Note: every value here is a machine-learned estimate of the named method's result; none was calculated or measured. Some random noise has been added.

Result for a cluster of two Be substituted next to a vacancy in Ge with the W interstitial attached, estimated HSE06 level, capture energy (drop in energy on adding one neutral interstitial to the neutral cluster): 2.83 eV.
Estimated HSE06 binding energy (drop in energy from two distant neutral defects to one neutral pair) for Zn occupying one Si site directly beside a substitutional Ba atom in Si (Fd-3m): about 1.70 eV.
What does estimated HSE06 give for the pairwise binding energy of one Mg atom in place of a host Si atom next to Ru at an interstitial site in SiGe (F-43m) (remark: all defects neutral)? 2.13 eV.
Note that the estimated HSE06 defect-pair binding energy for the Cu-on-Ge substitution next to the Ta interstitial in germanium (remark: all defects neutral) is about 2.6 eV.
